{"formula": "CdAl₂SiN₄", "sg": "Pmn2₁, no. 31", "xc": "ML-r2SCAN+rVV10", "average electron effective mass [m_0]": 0.32}
{"formula": "Sn₂As₂O₇", "sg": "P-1, no. 2", "xc": "ML-DFT (r2SCAN)", "average electron effective mass [m_0]": 1.21}
{"formula": "K10Tl9Hg5Pb3Br35", "sg": "I-4", "xc": "ML-r2SCAN+rVV10", "average electron effective mass [m_0]": 1.48}
{"formula": "Na₃Al₂RhO₆", "sg": "I4/mmm, no. 139", "xc": "ML-DFT (r2SCAN)", "average electron effective mass [m_0]": 1.54}
{"formula": "Ca₄Zr₄Se₉S₃", "sg": "Pnma, no. 62", "xc": "ML-r2SCAN+rVV10", "average electron effective mass [m_0]": 0.97}
{"formula": "Na₂S(CN)₄", "sg": "Pccn, no. 56", "xc": "ML-DFT (r2SCAN)", "average electron effective mass [m_0]": 3.4}
{"formula": "Hf₃TiS₈", "sg": "R-3m, no. 166", "xc": "ML-r2SCAN+rVV10", "average electron effective mass [m_0]": 0.70}
{"formula": "K₆YbBr₈", "sg": "Fm-3m, no. 225", "xc": "ML-r2SCAN+rVV10", "average electron effective mass [m_0]": 0.41}
{"formula": "Cr₉In₈S₃O₄₈", "sg": "P-1, no. 2", "xc": "ML-r2SCAN+rVV10", "average electron effective mass [m_0]": 20.3}
{"formula": "Cs₂GeS₄", "sg": "C2/m, no. 12", "xc": "ML-r2SCAN+rVV10", "average electron effective mass [m_0]": 1.36}
{"formula": "Zn₅Te₄Se", "sg": "P3m1, no. 156", "xc": "ML-DFT (r2SCAN)", "average electron effective mass [m_0]": 0.163}
{"formula": "Cd₆In₃Te₈BrCl₄", "sg": "C2, no. 5", "xc": "ML-r2SCAN+rVV10", "average electron effective mass [m_0]": 0.229}
{"formula": "Ba₃Sr₂Y₄Ge₃O₁₈", "sg": "P-1, no. 2", "xc": "ML-r2SCAN+rVV10", "average electron effective mass [m_0]": 1.57}
{"formula": "Na₇Ca₄(N₃)₁₅", "sg": "P-1, no. 2", "xc": "ML-DFT (r2SCAN)", "average electron effective mass [m_0]": 4.3}
{"formula": "arsenic trisulfide (As₂S₃)", "sg": "C2/m, no. 12", "xc": "ML-r2SCAN+rVV10", "average electron effective mass [m_0]": 0.33}
{"formula": "CaSi2O5", "sg": "C2/c", "xc": "ML-DFT (r2SCAN)", "average electron effective mass [m_0]": 0.48}
{"formula": "Na₆Li₃CrN₅", "sg": "P-1, no. 2", "xc": "ML-DFT (r2SCAN)", "average electron effective mass [m_0]": 2.23}
{"formula": "Sn₃GePd₄Se₄O₈", "sg": "P2₁, no. 4", "xc": "ML-r2SCAN+rVV10", "average electron effective mass [m_0]": 0.79}
{"formula": "Li₂La₂Dy₂O₇", "sg": "P2₁/c, no. 14", "xc": "ML-DFT (r2SCAN)", "average electron effective mass [m_0]": 2.33}
{"formula": "Ba₂PuBiO₆", "sg": "I4/m, no. 87", "xc": "ML-DFT (r2SCAN)", "average electron effective mass [m_0]": 11.8}
{"formula": "BaPd₂F₈", "sg": "C2/m, no. 12", "xc": "ML-DFT (r2SCAN)", "average electron effective mass [m_0]": 3.0}
{"formula": "ZnCu(CO₃)₂", "sg": "P-1, no. 2", "xc": "ML-DFT (r2SCAN)", "average electron effective mass [m_0]": 17.4}
{"formula": "Tl₈CdHg₃Se₈", "sg": "Pbam, no. 55", "xc": "ML-DFT (r2SCAN)", "average electron effective mass [m_0]": 0.30}
{"formula": "Ra₂CdMoO₆", "sg": "Fm-3m, no. 225", "xc": "ML-DFT (r2SCAN)", "average electron effective mass [m_0]": 2.05}
{"formula": "Ni₅OF₁₁", "sg": "P4₃2₁2, no. 96", "xc": "ML-r2SCAN+U", "average electron effective mass [m_0]": 15.5}
{"formula": "Y₂RuO₆", "sg": "P2₁/c, no. 14", "xc": "ML-r2SCAN+rVV10", "average electron effective mass [m_0]": 5.9}
{"formula": "Cu₂SrGeO₄", "sg": "R3m, no. 160", "xc": "ML-DFT (r2SCAN)", "average electron effective mass [m_0]": 0.54}
{"formula": "Cs₂H₁₂C₁₁O₂F₄", "sg": "C2/c, no. 15", "xc": "ML-r2SCAN+rVV10", "average electron effective mass [m_0]": 4.2}
{"formula": "sodium digermanate (Na₂Ge₂O₅)", "sg": "Cmcm, no. 63", "xc": "ML-DFT (r2SCAN)", "average electron effective mass [m_0]": 0.41}
{"formula": "FrAs₄O₆At", "sg": "P6/mmm, no. 191", "xc": "ML-r2SCAN+rVV10", "average electron effective mass [m_0]": 0.40}
{"formula": "Na₃PuWF₁₀", "sg": "P4₂/mnm, no. 136", "xc": "ML-r2SCAN+U", "average electron effective mass [m_0]": 36}
{"formula": "Mg₃Cd₅Sb₈", "sg": "P1, no. 1", "xc": "ML-r2SCAN+rVV10", "average electron effective mass [m_0]": 0.210}